Estimates for ideal, clean interfaces

## WSi₂ (110) [I4/mmm]/Sb₂S₃ (100) [Pnma]
surrogate r2SCAN+rVV10 results
remark: this method failed a lab check: work of separation
W_sep: 1.2 J m⁻²

## PtGe (001) [Pnma]/Pd (110) [Fm-3m]
surrogate r2SCAN+rVV10 results
W_sep: 3.7 J m⁻²

## Pd (001) bonded to polar orthorhombic hafnia-type HfO₂ (110)
surrogate r2SCAN+rVV10 results
remark: this method failed a lab check: a work of adhesion's change between two substrates
W_sep: 1.6 J m⁻²

## SrNbO₃ (010) [Pnma]/Ag₂ZnSnS₄ (001) [I-42m]
surrogate r2SCAN+rVV10 results
remark: this method failed a lab check: work of separation
W_sep: 1.8 J m⁻²

## TiSe (10-10) [P6₃/mmc]/ZrRu (100) [Pm-3m]
surrogate r2SCAN+rVV10 results
W_sep: 3.3 J m⁻²

## Ca₃SnO (110) [Pm-3m]/InSb (110) [F-43m]
surrogate r2SCAN+rVV10 results
W_sep: 1.3 J m⁻²

## Pm-3m MgAu(111) on R-3m LaCuO2(11-20)
surrogate r2SCAN+rVV10 results
remark: this method failed a lab check: work of separation
W_sep: 1.1 J m⁻²

## PdCoO₂ (01-12) [R-3m]/SrZrO₃ (100) [Pm-3m]
surrogate r2SCAN+rVV10 results
remark: this method failed a lab check: work of separation
W_sep: 1.8 J m⁻²

## NbC (100) [Fm-3m]/BaH₂ (001) [Pnma]
surrogate r2SCAN+rVV10 results
remark: this method failed a lab check: work of separation
W_sep: 0.7 J m⁻²

## PtO₂ (100) [Pnnm]/K₂PdCl₆ (111) [Fm-3m]
surrogate r2SCAN+rVV10 results
W_sep: 0.6 J m⁻²

## Cmcm TiSi2(001) on Pbam Ti9Se2(010)
surrogate r2SCAN+rVV10 results
W_sep: 2.7 J m⁻²

## Zr₂InN (0001) [P6₃/mmc]/GeO₂ (10-10) [P3₁21]
surrogate r2SCAN+rVV10 results
remark: this method failed a lab check: work of separation
W_sep: 4.3 J m⁻²

## P63mc ZnO(10-10) on I4/mmm Na2HgO2(001)
surrogate r2SCAN+rVV10 results
W_sep: 0.8 J m⁻²

## HfRu (110) [Pm-3m]/V₆C₅ (0001) [P3₁12]
surrogate r2SCAN+rVV10 results
W_sep: 4.8 J m⁻²

## Ni₃P (110) [I-4]/YNiSb (110) [F-43m]
surrogate r2SCAN+rVV10 results
remark: this method failed a lab check: work of separation
W_sep: 2.3 J m⁻²

## C2/c Ta2O5(100) on R-3 CaSnO3(0001)
surrogate r2SCAN+rVV10 results
W_sep: 0.8 J m⁻²